Estimated by a model fitted to DFT

crystal & system & theory & result \\
\hline
anatase TiO2 & nearest-neighbor pair of substitutional Na on the Ti sublattice and Mg on the Ti site & ML-estimated HSE06 & defect-pair binding energy for Mg_Ti(-2) + Na_Ti(-3) → Mg_Ti–Na_Ti(-5) -0.6 eV \\
alpha-GaN & nearest-neighbour configuration of a single Se atom replacing N and a single Fe atom replacing Ga & estimated HSE06 & binding energy (Fermi level at the valence band's top) 0.14 eV \\